Surrogate-model predictions

A hydrogen–yttrium defect pair (H<sub>i</sub>–Y<sub>Al</sub>) in θ-aluminium oxide (space group C2/m) was studied in ML-HSE06, where its complex binding energy for E<sub>F</sub> = E<sub>v</sub> + E<sub>g</sub>/2 (energy cost of separating the pair) equals 0.26 eV. Within estimated HSE06, an oxygen–hafnium defect pair (O<sub>i</sub>–Hf<sub>O</sub>) in monoclinic ordered Hf<sub>0.5</sub>Zr<sub>0.5</sub>O<sub>2</sub> (space group Pc) (an ordered alloy) is found to have a complex binding energy for (Hf<sub>O</sub>–O<sub>i</sub>)[0] formed from Hf<sub>O</sub>[+2] + O<sub>i</sub>[−2] (energy cost of separating the pair) of 2.39 eV.